Surrogate-model predictions

cubic Ge(110) covered by rhombohedral NaInSe2(10-14) / surrogate r²SCAN+rVV10 / work of separation: 0.73 J/m²
Pb(001) in contact with rock salt-type VC(001) / surrogate r²SCAN+rVV10 (remark: this method has passed no lab check, and failed one on pairs that react) / work of separation: 0.87 J/m²